Surrogate-model predictions

formula; method; remark; work of separation [J/m²]
Pm3̄m HfRu(110)/I4/mmm TiAl₃(112) interface; ML-predicted r²SCAN+rVV10; -; 3.9
Cmcm SrSn(111)/P4̄m2 HgCdTe₂(001) [zincblende (100)] interface; ML-predicted r²SCAN+rVV10; this method failed a lab check: work of separation; 0.7
I41/amd WB(001) on Pm-3m HoMg(100); ML-predicted r²SCAN+rVV10; -; 3.4
Fm-3m Pt(100) on Fm-3m YN(100); ML-predicted r²SCAN+rVV10; this method failed a lab check: work of separation; 2.7
Im3̄m Mo(110)/P3̄m1 Ti₂O(0001) interface; ML-predicted r²SCAN+rVV10; -; 5.7
P6₃/mmc TaS₂(0001)/Pm3̄m HfIr₃(100) interface; ML-predicted r²SCAN+rVV10; -; 2.8
P6₂22 NbSi₂(101̄1)/Fm3̄m KI(100) interface; ML-predicted r²SCAN+rVV10; this method failed a lab check: work of separation; 0.3
Li(110) bonded to BaO-terminated BaTiO₃(001) (cubic perovskite structure); ML-predicted r²SCAN+rVV10; this method failed a lab check: a work of adhesion's change between two substrates; 0.5
P6/mmm CoSn(101̄0)/Im3̄m V(111) interface; ML-predicted r²SCAN+rVV10; -; 4.2
P-3m1 BaMg2Sb2(0001) on Pnma Sr2Ge(010); ML-predicted r²SCAN+rVV10; -; 1.1
P4₁32 Mo₃Al₂C(100)/Fd3̄m LiZn(100) interface; ML-predicted r²SCAN+rVV10; -; 3.1
Nb(110) on CaMoO4(112) (scheelite structure); ML-predicted r²SCAN+rVV10; this method failed a lab check: a work of adhesion's change between two substrates; 2